Estimates, from a fitted model

# ML-estimated highest optical phonon frequency [cm⁻¹]; ML-estimated room-temperature thermal conductivity [W/(m K)]; ML-estimated formation enthalpy [eV/atom]; ML-estimated hardness [GPa]; ML-estimated bulk modulus B [gigapascals]
F6 Rb2 W1 | 599, 1.71, -2.90, 2.15, 26.2
S4SbV | 444, 1.53, -0.57, 1.31, 30.6
Ce1 Hg1 Mn1 O2 P1 | 570, 1.85, -1.97, 4.95, 73
Bi2 O6 S1 | 1151, 1.49, -1.46, 2.82, 80
NaCeSeN | 503, 4.05, -1.58, 3.51, 62
C2 Cs2 Ni1 (P$\bar{3}$m1, No. 164) | 1824, 1.79, -0.01, 2.43, 26.4
Br6 Eu1 | 270, 0.70, -1.10, 0.62, 10.7
Ag1 Hg1 I1 Te1 | 184, 0.333, -0.24, 0.53, 21.3
Eu3 Li2 O8 Rh1 | 636, 3.17, -2.57, 7.2, 121
In1 O3 V1 | 660, 6.4, -2.23, 11.1, 185
Ce4P7 | 367, 2.45, -1.32, 6.0, 81
Na2 O12 Pb3 Se4 | 785, 1.02, -1.24, 1.77, 37.1
Ge1 O3 Pr1 | 717, 3.58, -2.90, 7.9, 131
Ga1 Li6 S7 | 480, 2.06, -1.17, 2.08, 38.3
BaMn$_{0.95}$Fe$_{0.05}$BiF | 247, 2.57, -1.84, 2.11, 42.9
Ag1 Be1 P2 Sm1 | 485, 2.75, -0.82, 5.1, 84